To the reader: each result here is what a machine-learned model estimates the named functional would give, not a calculation or measurement. Some random noise has been added.

For the work of separation (relaxed, with the impurity staying on whichever surface gives the lower energy) of Ag(111) bonded to fluorite-type NiSi2(111) with S impurities at 8.0e14 cm⁻² in between (remark: not checked against measurements), ML-r2SCAN yields 0.32 J/m².
Method: ML-r2SCAN+rVV10; property: relaxed work of separation (impurity left on the energetically preferred surface); structure: Ta(110) in contact with YAlO3(100) (orthorhombic perovskite structure) across an interface containing H at a dose of 1.2e15 cm^-2 (remark: this method failed a lab check: a work of adhesion's change between two substrates); value: 1.50 J/m².
When Mg(0001) bonded to MoB2(10-14) (rhombohedral MoB2 structure) with 2.6 atoms of Mn per square nanometre in between (remark: this method has passed no lab check, and failed one on pairs that react) is treated with ML-r2SCAN+rVV10, the relaxed interfacial work of separation is 2.87 J/m2.
For the Ir(001)/RuO2(110) (rutile structure) boundary decorated with Zr at a coverage of 0.55 ML (remark: this method has passed no lab check, and failed one on pairs that react), the relaxed film-substrate work of separation expected from ML-r2SCAN+rVV10 is about 4.1 J/m².
We consider Mo(110) in contact with B-ended TiB2(0001) (aluminium diboride structure) across an interface containing 11.8 atoms of N per square nanometre (remark: not checked against measurements), for which the ML-r2SCAN relaxed work of adhesion is 1.8 J/m².
The ML-r2SCAN functional places the relaxed work of adhesion for the Sb(0001)/CuAl2-type Ta2Si(101) interface with 1.83 ML of F (remark: not checked against measurements) at 0.20 J/m².
The ML-r2SCAN functional places the relaxed work of separation (impurity left on the energetically preferred surface) for a layer of In(101) on a substrate of ZrO2(001) (tetragonal zirconia structure) with O at a coverage of 1.57 ML sandwiched between them (remark: not checked against measurements) at 0.1 J/m2.
The ML-r2SCAN+rVV10 result for the relaxed adhesion energy (work per area to split the interface, minimized over which surface keeps the impurity) of X1 oxyorthosilicate-type La2SiO5(-101) coated with TiAl(101), with C at 13.8 atoms per nm² at the boundary (remark: this method failed a lab check: a work of adhesion's change between two substrates) is about 1.26 J/m².
We report the ML-r2SCAN work of separation (relaxed, with the impurity staying on whichever surface gives the lower energy) for Ru(0001) deposited over H at a coverage of 1/3 ML on β-silicon nitride-type Si3N4(10-10) (remark: not checked against measurements) as 1.2 J/m2.
Modelling a film of Pt(111) on O-ended delafossite-type PtCoO2(0001) with 8.3 atoms of P per square nanometre at the interface (remark: not checked against measurements) with ML-r2SCAN, one finds that the film-substrate work of separation (including relaxation, with the impurity remaining on the surface where it is more stable) is 1.1 J/m2.
The ML-r2SCAN result for the relaxed work of separation (impurity left on the energetically preferred surface) of an overlayer of Ag(111) on Al2O3(0001) (corundum structure) with 8.0 C atoms per square nanometre at the buried interface (remark: not checked against measurements) is 1.0 J/m2.
ML-r2SCAN puts the relaxed separation work (lower of the values for leaving the impurity on the film or on the substrate) for Li(110) bonded to Nb-ended NbB2(0001) (aluminium diboride structure) with 12.0 B atoms per square nanometre in between (remark: not checked against measurements) at 2.5 J/m2.
Here the work of separation after relaxation for W(110) in contact with ZrO2(110) (polar orthorhombic hafnia structure) across an interface containing 12.8 atoms of F per square nanometre (remark: not checked against measurements) is given by ML-r2SCAN as 1.1 J/m2.
Entry for TiN(001) bonded to TiSi2(111) (C49 structure) with 2.9 atoms/nm² of N in between (remark: this method has passed no lab check, and failed one on pairs that react): ML-r2SCAN+rVV10 impurity-modified work of separation = 1.6 J/m².
For the relaxed adhesion energy (work per area to split the interface, minimized over which surface keeps the impurity) for AgMg(110) on Mg-ended MgB2(0001) (aluminium diboride structure) with F at a coverage of 0.92 ML between them (remark: this method has passed no lab check, and failed one on pairs that react), the ML-r2SCAN+rVV10 value is 0.56 J/m².
As for the Ni(111)-on-corundum-type Al2O3(11-20) interface carrying 7.0 Mg atoms per square nanometre (remark: this method failed a lab check: a work of adhesion's change between two substrates), the relaxed interfacial work of separation with ML-r2SCAN+rVV10 comes out at 1.92 J/m².
